A fitted model's guesses for possibly hypothetical materials:

A neutral oxygen-site vacancy in C₉H₁₁Br₂NO₂ (P1̄) (oxygen chemical potential at its upper limit) was studied in ML-r2SCAN, where its formation energy equals 2.35 eV. Mn₄CaO₆ (P2₁/m) was studied in ML-HSE06, where its electronic permittivity equals 5.21. the Ca(111)–AlF₃(011̄2) (rhombohedral trifluoride structure) interface was studied in ML-r2SCAN+rVV10 with HSE06 band edges, where its electron barrier equals 2.22 eV. Within ML-HSE06 + spin-orbit coupling, In0.3125Ga0.6875As/In0.25Ga0.75As0.75P0.25 on AlP0.375Sb0.625(110) (remark: this method failed a lab check) is found to have an electron barrier from the first layer into the second of 0.09 eV. A single In ↔ Se site swap in In₃AgSe₅ (P1) (charge: 0) was studied in ML-r2SCAN+rVV10, where its energy to exchange two nearby atoms equals 3.41 eV. Within ML-r2SCAN+rVV10, the (010) surface of Zn3ZrS5 (C2/m) is found to have an ionization energy of 6.12 eV. amorphous Ti53Ta27Si12Zr8 oxide was studied in ML-r2SCAN with HSE06's shift (remark: a learned potential made the glass; this method failed a lab check), where its predicted Tauc gap equals 4.25 eV. Within ML-r2SCAN+rVV10, the single-layer PtTe₂/AuIn₂(111) interface is found to have a unrelaxed work of separation of 0.62 J/m². Within ML-r2SCAN, amorphous Al–Y–Si–Sc–O (22.4 at.% Al, 11.4 at.% Y, 3.1 at.% Si, 2.4 at.% Sc and 60.6 at.% O) (remark: a learned potential made the glass) is found to have a formation energy of -3.35 eV/atom. Within ML-r2SCAN+U, Ga3(PO4)2 (P21/c) (remark: without LO-TO splitting) is found to have a highest zone-center phonon frequency of 1194 cm-1. WNi2Ge3 (Pnma) was studied in ML-r2SCAN, quasi-harmonic to first order, where its mean linear thermal expansion at 300 K by r2SCAN equals 9.6 10⁻⁶/K. HfRbCs₃O₄ (Ima2) was studied in ML-r2SCAN, where its electronic permittivity by r2SCAN equals 2.95.